## barium platinum germanide (Ba2Pt5Ge4) (Cmce, orthorhombic)
ML-r²SCAN results
unscreened plasma frequency: 2.77 eV

## Zr-Co-Rh compound Zr4CoRh (I422, tetragonal)
ML-r²SCAN results
unscreened plasma frequency: 2.54 eV

## Ti6SO (Imma, orthorhombic)
ML-r²SCAN results
unscreened plasma frequency: 2.27 eV

## FeMoRu6 (P-6m2)
ML-r²SCAN results
unscreened plasma frequency: 4.22 eV

## titanium molybdenum germanide (TiMo2Ge) (Ama2, orthorhombic)
ML-r²SCAN results
unscreened plasma frequency: 2.60 eV

## Hf-Bi compound Hf3Bi4 (P3112, trigonal)
ML-r2SCAN+rVV10 results
unscreened plasma frequency: 2.47 eV

## Ca-La-Cu compound Ca2La3Cu (R-3m, rhombohedral)
ML-r²SCAN results
unscreened plasma frequency: 2.40 eV

## Sr-Rh-Bi compound SrRh2Bi2 (P21/m, monoclinic)
ML-r²SCAN results
unscreened plasma frequency: 3.58 eV

## lithium zirconium cobalt germanide (Li10ZrCoGe6) (Cmcm, orthorhombic)
ML-r²SCAN results
r2SCAN plasma frequency: 2.92 eV

## Y5Fe4Rh (P4/mmm)
ML-r²SCAN results
unscreened plasma frequency: 2.82 eV

## Fe-Rh-Ir compound Fe3Rh4Ir (Pmma, orthorhombic)
ML-r2SCAN, from the Fermi surface results
mean plasma frequency: 3.41 eV

## calcium gallium nitride (Ca4GaN) (Cmcm, orthorhombic)
ML-r2SCAN+rVV10 results
unscreened plasma frequency: 2.16 eV

## Y6NiRu (P-1)
ML-r²SCAN results
unscreened plasma frequency: 1.84 eV

## CsNa12Cl2 (Pmma)
ML-r²SCAN results
r2SCAN plasma frequency: 3.63 eV

## Mg-Rh-Sn compound Mg3Rh2Sn2 (R-3m, rhombohedral)
ML-r²SCAN results
unscreened plasma frequency: 5.19 eV

## Ru-Rh-Pt compound RuRh5Pt6 (Immm, orthorhombic)
ML-r²SCAN results
unscreened plasma frequency: 6.00 eV

## Ru-Ni-In compound Ru2NiIn (F-43m, cubic)
ML-r2SCAN, from the Fermi surface results
mean plasma frequency: 4.59 eV

## Pt7Si2Bi (I4/mmm, tetragonal)
ML-r²SCAN results
unscreened plasma frequency: 4.20 eV

## Sc-Zn-Au compound Sc5Zn2Au (I4/mcm, tetragonal)
ML-r²SCAN results
unscreened plasma frequency: 1.91 eV

## MgIrPd3 (P4/nmm)
ML-r²SCAN results
unscreened plasma frequency: 4.93 eV

## Hf-Ni-Mn compound HfNiMn (Imma, orthorhombic)
ML-r²SCAN results
unscreened plasma frequency: 3.30 eV

## NiRh2Pd2 (Immm)
ML-r²SCAN results
unscreened plasma frequency: 5.53 eV

## La2GaMg4 (P-4m2)
ML-r2SCAN+rVV10 results
unscreened plasma frequency: 2.79 eV

## calcium zinc osmium oxide (CaZn4Os3O2) (P4/mbm, tetragonal)
ML-r²SCAN results
unscreened plasma frequency: 3.34 eV